Output of a DFT surrogate for materials that may not exist.

SrNi$_2$Ge$_2$ (strontium nickel germanide) (space group I4/mmm), (001) slab by ML-r²SCAN -> adsorption energy E$_{ads}$ of S at the r2SCAN level -2.14 eV
ordered K$_{0.25}$Na$_{0.75}$TaSi$_2$O$_7$ (space group P1) by ML-r²SCAN+U -> bulk modulus 80 GPa
intermetallic RhNi$_9$ (space group P2$_1$), (10$\bar{1}$) slab by ML-RPBE -> RPBE adsorption energy of OH -0.11 eV
ErCuS$_2$ (erbium copper sulfide) (space group Pnma), Ni dopant on a Cu site by ML-r²SCAN with HSE06 band edges (remark: further charges may be stable; 4f levels left out) -> (+1/0) donor level above the valence band 0.71 eV
RaHfO$_3$ (radium hafnium oxide) (space group Pnma) by ML-r²SCAN -> electron effective mass 0.53 mₑ
Na4PbO4 (space group Cmcm) by ML-GW (G0W0@HSE06) -> estimated bandgap 3.97 eV
intermetallic HfNiZn (space group P$\bar{6}$2m), (10$\bar{1}$0) slab by ML-r²SCAN -> WF 4.06 eV
Sb$_2$Mo$_6$O$_{21}$ (space group P$\bar{1}$), (001) slab, from the bulk band edges by ML-r²SCAN+rVV10 -> valence band maximum below the vacuum level 7.94 eV
Bi$_8$Rh$_8$O$_{27}$ (bismuth rhodium oxide) (space group R3m), neutral O vacancy, under oxygen-rich conditions by ML-r²SCAN -> energy of formation 1.03 eV
BaAg$_2$S$_2$ (barium silver sulfide) (space group I4$_1$/amd) by ML-HSE -> ε$_{inf}$ 5.14
Al$_{29}$As$_{14}$P$_{28}$Te$_{29}$ glass by ML-r²SCAN+rVV10 (remark: a learned potential made the glass) -> elastic modulus (E) 40.7 GPa
ordered Na$_{0.5}$Li$_{0.5}$VMoO$_6$ (space group R3) by ML-HSE -> estimated bandgap 3.60 eV
KCdAuSeO$_3$ (space group R3m), (12$\bar{3}$2) slab by an ML model of the study of adsorption in HSE06 (starting from r²SCAN+rVV10's structures) -> HSE06 ΔE$_{ads}$(S) 0.53 eV
V$_7$B$_4$C$_4$ (space group Immm), neutral vanadium vacancy, under vanadium-rich conditions by ML-r²SCAN -> energy of formation 3.83 eV
SiO$_2$ (001) [P4$_1$2$_1$2] contacted by V (100) by ML-r²SCAN+rVV10 with HSE06 band edges (remark: this method failed a lab check) -> Schottky barrier height for electrons 2.78 eV
Ba$_5$Sb$_4$ (001)/CdCN$_2$ (01$\bar{1}$2) by ML-r²SCAN+rVV10 with HSE06 band edges -> hole barrier from Ba$_5$Sb$_4$ into CdCN$_2$ 2.00 eV
Sr$_2$MgWO$_6$ (strontium magnesium tungstate) (space group P2$_1$/c) by ML-HSE -> estimated bandgap 4.60 eV
In0.25Al0.5625Ga0.1875P/In0.4375Al0.5625As on In0.1875Ga0.8125As(001) by ML-HSE06 + SOC (remark: this method failed a lab check) -> hole barrier from In$_{0.25}$Al$_{0.5625}$Ga$_{0.1875}$P into In$_{0.4375}$Al$_{0.5625}$As -0.41 eV
intermetallic Y$_2$Ga$_5$Sn (space group Pbam) by ML-r²SCAN -> free-carrier plasma frequency 5.85 eV
amorphous As20Si26Te54 by ML-r²SCAN+D3 (remark: a learned potential made the glass) -> estimated electronic band gap ignoring tail states 1.25 eV
GaP/Al0.6875Ga0.3125As on In0.0625Ga0.9375As(001) by ML-HSE06 + SOC (remark: this method failed a lab check) -> hole barrier from GaP into Al$_{0.6875}$Ga$_{0.3125}$As 0.14 eV
β-AlGaO$_3$/β-(Al$_x$Ga$_{1-x}$)$_2$O$_3$ (x = 0.75) grown on β-Al$_{0.5}$In$_{0.5}$GaO$_3$(001) by an ML model of a dielectric-dependent hybrid + SOC (remark: this method failed a lab check) -> hole barrier from β-AlGaO$_3$ into β-Al$_{1.5}$Ga$_{0.5}$O$_3$ 0.20 eV
interface between Au$_3$Cu and AlGaAs$_2$ (001) by ML-r²SCAN with HSE06 band edges (remark: this method failed a lab check) -> Schottky barrier height for electrons 1.08 eV
Al$_2$CdGa$_3$As$_5$O$_{17}$ (space group Cm) by ML-HSE -> estimated bandgap 4.76 eV
Fr$_2$TlYBr$_6$ (francium thallium yttrium bromide) (space group Fm$\bar{3}$m), interstitial H atom by ML-r²SCAN+rVV10 with HSE06 band edges (remark: further charges may be stable) -> (+1/0) donor level above the valence band 1.92 eV
ThCoMoW$_2$O$_{12}$ (space group Cc), at 300 kelvin by ML-r²SCAN -> isotopically pure lattice thermal conductivity 1.41 W/(m·K)
body-centered tetragonal indium, Ni as a dilute alloying solute by ML-r²SCAN -> enthalpy of solution from the pure element 0.95 eV
Na6LaScBi4S12 (space group P42/nmc) by ML-HSE -> estimated bandgap 1.89 eV
tetragonal BaTiO$_3$ (110)/VB$_2$ (10$\bar{1}$1) junction by ML-r²SCAN+rVV10 (remark: this method failed a lab check) -> work of separation per unit area 1.42 J/m²
Hf$_{0.59}$Al$_{0.3}$La$_{0.06}$Si$_{0.05}$O$_{1.82}$ glass by ML-r²SCAN+rVV10 (remark: a learned potential made the glass) -> mass density ρ$_m$ 7.39 g cm⁻³
In$_{0.3125}$Al$_{0.5}$Ga$_{0.1875}$As/Zn$_{0.125}$Cd$_{0.875}$S$_{0.625}$Se$_{0.375}$ grown on In$_{0.125}$Al$_{0.875}$As(001) by ML-HSE06 + SOC (remark: this method failed a lab check) -> hole barrier from In$_{0.3125}$Al$_{0.5}$Ga$_{0.1875}$As into Zn$_{0.125}$Cd$_{0.875}$S$_{0.625}$Se$_{0.375}$ 0.89 eV
Ba$_4$PtMo$_2$O$_{10}$ (barium platinum molybdenum oxide) (space group Cmce), Pt vacancy, under the most favorable growth conditions for the defect by ML-r²SCAN with HSE06 band edges (remark: further charges may be stable) -> formation energy ΔE$_f$ with the Fermi level at the center of the bandgap 0.41 eV